Output of a DFT surrogate

| formula | symmetry | system | functional | result |
|---|---|---|---|---|
| (0 0 1) BeTcO$_3$ surface | Pnma | - | ML-DFT (r2SCAN) | surface energy 1.59 J/m2 |
| Ba$_2$La$_2$Al$_3$Ge$_3$Pd$_2$ | P2/m | - | ML-DFT (r2SCAN) | plasma frequency 2.52 eV |
| LiSi | I41/amd | - | ML-DFT (r2SCAN) | bulk resistivity at room temperature 21.8 uOhm cm |
| Ra2SrPd | Immm | (010) surface | ML-RPBE | RPBE adsorption energy of O -2.02 eV |